{"formula": "AgCrZrS4", "sg": "P2", "case": "neutral S vacancy, S-rich", "xc": "ML-r²SCAN", "formation enthalpy [eV]": 2.5}
{"formula": "Pnma SrZnO2(001)/I4/mmm BaO2(110) interface, fit 2", "xc": "ML-r2SCAN+rVV10", "remark": "this method failed a lab check", "work of separation (WoS) [J/m2]": 0.9}
{"formula": "Ba3Dy2Ag2O5Te2(114) slab", "sg": "I4/mmm, tetragonal", "xc": "ML-r2SCAN+rVV10", "remark": "4f levels left out", "IP [eV]": 3.4}
{"formula": "amorphous La47Al41N12 oxide", "xc": "ML-r2SCAN with HSE06's shift", "remark": "a learned potential made the glass; this method failed a lab check", "predicted Tauc bandgap Eg [eV]": 4.8}
{"formula": "Be5TiN4", "sg": "Pmma", "xc": "ML-r2SCAN and HSE06", "static εr": 15}
{"formula": "YGaO3/Ca0.5Pb0.5Hf0.25Ge0.75O3 on a (001) BaSn0.25Ti0.75O3 substrate", "xc": "an ML model of a dielectric-dependent hybrid + SOC", "remark": "this method failed a lab check", "valence band lineup (YGaO3 measured from Ca0.5Pb0.5Hf0.25Ge0.75O3) [eV]": -1.0}
{"formula": "NaCa2Br5", "sg": "Cmcm, orthorhombic", "xc": "ML-r2SCAN+rVV10", "CBM effective mass [mₑ]": 0.5}
{"formula": "Fe30CoMo2Rh3", "sg": "I-4m2, tetragonal", "xc": "ML-r²SCAN", "ħω_p [eV]": 3.6}
{"formula": "WBe16Sn7Ge8As32", "sg": "P-4, tetragonal", "xc": "ML-r²SCAN", "K0 [GPa]": 73}
{"formula": "Zr5FeBi4(10-11) slab", "sg": "P-62m, hexagonal", "xc": "ML-r²SCAN", "work function [eV]": 3.9}
{"formula": "crystalline Zr3WN4 gate on a-HfO2", "xc": "ML-r²SCAN", "remark": "a learned potential made the glass", "unrelaxed work of adhesion [J/m2]": 1.8}
{"formula": "β-Ga2O3(010) contacted by VCoSi", "xc": "ML-r2SCAN with HSE06 band edges", "remark": "this method failed a lab check", "Schottky barrier to the conduction band [eV]": 0.4}